These calculated values have been blurred a little, so none is exact.

We report the approximate DFT-r2SCAN metastable E(−1/−2) - E_VBM for a Ta substitutional on Hf (Ta_Hf) in ordered Hf0.5Zr0.5O2 (Pc, alloy in an ordered configuration) as 4.48 eV.
Q: What is the approximate DFT-r2SCAN metastable E(0/−1) - E_VBM for a Ga substitutional on Mg neighboring a Ga substitutional on Mg (Ga_Mg–Ga_Mg) in rock-salt MgO? A: about 5.5 eV.
Within approximate DFT-HSE06, the metastable E(−1/−2) - E_VBM for a F substitutional on O (F_O) in wurtzite BeO (P63mc) comes to 9.54 eV.
The metastable E(+2/+1) - E_VBM for a Ge substitutional on Al neighboring an O substitutional on N (Ge_Al–O_N) in wurtzite AlN (P63mc), according to approximate DFT-HSE06, is 3.36 eV.
In approximate DFT-r2SCAN, the metastable E(+4/+3) - E_VBM associated with a Si substitutional on Ga neighboring a N vacancy defect (Si_Ga–Vac_N) in wurtzite GaN (P63mc) (remark: Si_Ga–v_N(+4) may not be converged) is -0.26 eV.
The approximate DFT-r2SCAN prediction for the metastable E(−2/−3) - E_VBM of a Hf substitutional on La neighboring the O self-interstitial (Hf_La–O_i) in hexagonal La2O3 (remark: the host may rearrange around Hf_La–O_i(-3)) is 4.4 eV.
